Ca3 Co2 Ga7 (space group Cmmm, #65)
functional: ML-r²SCAN
interband ε2 (2 eV): 19.0

In6 Ru1 (space group Fm$\bar{3}$m, #225)
functional: ML-r²SCAN
remark: probably metallic, and in good metals electrons carry most of the heat
minimum lattice thermal conductivity: 0.480 W/(m K)